# Predictions of a model fitted to DFT for possibly hypothetical materials

A Tl monovacancy (V_Tl) in TlBa3I7 (Cmcm) was studied in ML-HSE06 (remark: further charges may be stable), where its (+/0) defect level above the top of the valence band equals 0.6 eV.
Within ML-PBEsol, TaMnRuAl (F-43m) is found to have an electrical resistivity at 300 K of 53 μΩ-cm.
A P monovacancy (V_P) in BeSiAsP (Pmm2) was studied in ML-r2SCAN with HSE06 band edges (remark: further charges may be stable), where its acceptor ionization energy (0/-) equals 1.2 eV.
amorphous Sb17Se34Si11Te38 was studied in ML-r2SCAN+D3 (remark: a learned potential made the glass), where its estimated band gap Eg excluding band-tail states equals 1.3 eV.